Estimated by a model fitted to DFT

At the ML-predicted HSE06 level, Li substituting for Ga next to C at a site normally held by As in zinc-blende GaAs (remark: shallow levels aren't counted) shows a 0/-1 thermodynamic level below the CBM of 1.26 eV.